Machine-learning estimates, not calculations

HfZrO4 (Pc), tantalum in place of one hafnium atom paired with tungsten in place of one hafnium atom, an ordered alloy; ML-HSE06 (remark: shallow levels aren't counted); position of the +2/+1 level above the VBM 3.34 eV